Machine-learning estimates for possibly hypothetical materials (not first-principles results):

ML-HSE06 + spin-orbit coupling gives the In0.625Al0.375Sb/AlSb heterojunction, strained to GaSb (001) (remark: this method failed a lab check) a ΔEc (AlSb relative to In0.625Al0.375Sb) of 0.2 eV.
ML-HSE06 + spin-orbit coupling predicts that In0.1875Ga0.8125P/In0.3125Ga0.6875P on GaAs(001) (remark: this method failed a lab check) has a ΔEc (In0.3125Ga0.6875P relative to In0.1875Ga0.8125P) of 0.1 eV.